Estimates, from a fitted model

For each compound: ML-estimated band gap [electronvolts]; ML-estimated electronic dielectric constant
Cd₂GeS₄: 2.67 5.4
GaAs₀.₈₉Bi₀.₁₁: 0.76 12.8
EuH7P1.2As0.8O10: 3.76 2.59
HfS₀.₂₂Te₁.₇₈: 0.29 12.5
Y₉Zn₂H₆C₆Cl: 1.36 6.9
FeCuI₄O₁₂: 2.27 4.49
K4Ca3SnSe4O15: 4.67 2.95
Eu2Hf2O7: 3.44 4.37
AsO₆Ru₂: 0.59 11.6
Al₀.₂₂In₀.₇₈As₀.₇₅Sb₀.₂₅: 0.66 11.7
V₂S₅: 0.79 9.8
Bi₂Se₀.₉S₂.₁: 0.62 17.1
Sr4Bi2As2W3O13: 2.23 4.98
CaYLiS₃: 3.70 4.98
YCrSeO₂: 1.55 6.3
Y0.2Nd0.8O0.7H1.6: 2.72 5.4
MgGa₀.₀₇In₁.₉₃Se₄: 2.04 6.1
Nd1.99Ce0.01CuO4: 1.67 6.1
CsPt₀.₀₁Au₀.₉₉: 2.34 6.0
I6K2LiSc: 2.91 3.73
La₅As₂S₉F₃: 2.57 5.7
PrYSe3: 1.62 7.8
Li₃WBrO₄: 4.89 2.97
MoSe₁.₆₄Te₀.₃₆: 1.44 13.9